trigonal Ta$_{15}$Mn$_{16}$Fe$_{24}$I$_{5}$ (P3m1, no. 156), neutral V$_{\mathrm{Fe}}$ defect, Fe-rich conditions by ML-r2SCAN meta-GGA → formation energy E$_{f}$ 0.8 eV
GaSb$_{0.875}$As$_{0.125}$/In$_{0.4375}$Al$_{0.5625}$As$_{0.9375}$P$_{0.0625}$ heterojunction on a (001) InP substrate by ML-HSE06 + spin-orbit coupling (remark: this method failed a lab check) → ΔE$_{v}$ (GaAs$_{0.125}$Sb$_{0.875}$ relative to In$_{0.4375}$Al$_{0.5625}$As$_{0.9375}$P$_{0.0625}$) 1.1 eV
film of Ti$_{5}$Al$_{2}$C$_{3}$(0001) on RuAl(100) by ML-r2SCAN+rVV10 (remark: this method failed a lab check) → ideal work of separation (W$_{sep}$) 6.1 J m-2
cubic Er$_{5}$Ti$_{6}$In$_{4}$NiPd$_{3}$ (Pm-3, no. 200) by ML-r2SCAN meta-GGA → ω$_{p}$ 1.6 eV
Bi$_{0.5}$La$_{0.5}$ScO$_{3}$/KNb$_{0.25}$Ta$_{0.75}$O$_{3}$ heterojunction on a (001) LaAlO$_{3}$ substrate by an ML model of a dielectric-dependent hybrid + spin-orbit coupling (remark: this method failed a lab check) → ΔE$_{v}$ (La$_{0.5}$Bi$_{0.5}$ScO$_{3}$ relative to KTa$_{0.75}$Nb$_{0.25}$O$_{3}$) 1.3 eV
triclinic K$_{2}$SrMgGa$_{2}$Sb$_{3}$P (P1, no. 1) by ML-r2SCAN meta-GGA → G 18 GPa
tetragonal Ta$_{2}$V$_{4}$O$_{15}$ (P4/n, no. 85) by ML-HSE06 hybrid DFT → electronic contribution to the dielectric constant 4.8
Hf$_{3}$Si$_{2}$/CdZnTe$_{2}$(110) by ML-r2SCAN meta-GGA → interfacial energy γ 0.9 J m-2
amorphous Si56Nb24B20 oxide by ML-r2SCAN+rVV10 (remark: a learned potential made the glass) → material density 2.7 g/cc
tetragonal LaFe$_{2}$Si$_{2}$ (I4/mmm, no. 139), (101) face by ML-r2SCAN meta-GGA → work function φ 4.3 eV
W(110)/orthorhombic perovskite-structured SrHfO$_{3}$(001) by ML-r2SCAN+rVV10 with HSE06 band edges → n-type Schottky barrier 1.5 eV
Fr2CaBr4 (I4/mmm), Ca and Fr on each other's sites, charge: 0 by ML-r2SCAN+rVV10 → defect formation energy E$_{form}$ of a closely spaced antisite pair 1.9 eV
film of NiSi(001) on rhombohedral Al$_{2}$O$_{3}$(0001) by ML-r2SCAN+rVV10 (remark: this method failed a lab check) → ideal work of separation (W$_{sep}$) 1.7 J m-2
BaYMg9Al (P6/mmm) by ML-r2SCAN meta-GGA → E$_{form}$ -0.1 eV per atom
film of NbIr$_{3}$(100) on cubic CdSe(110), lattice match 2 by ML-r2SCAN+rVV10 (remark: this method failed a lab check) → ideal work of separation (W$_{sep}$) 2.3 J m-2
cubic Ce$_{3}$Y$_{4}$LuSe$_{12}$ (Pn-3, no. 201), Lu$_{\mathrm{Y}}$ defect, growth conditions giving the lowest defect formation energy by ML-r2SCAN+rVV10 with HSE06 band edges (remark: further charges may be stable) → energy of defect formation with the Fermi level at the gap centre 0.1 eV